Estimated by a model fitted to DFT

## Hf0.5Zr0.5O2 in hafnia's polar orthorhombic form, with Hf and Zr in alternate (001) planes, Re on Hf's site next to S on O's site
surrogate HSE06 results
remark: shallow levels aren't counted
ε(+2/+1) above the valence band maximum: 2.7 eV

## α-Al2O3, vanadium in an interstitial position adjacent to substitutional Ag on the Al site
surrogate HSE06 results
remark: shallow levels aren't counted
transition level above valence band (-1/-2): 7.08 eV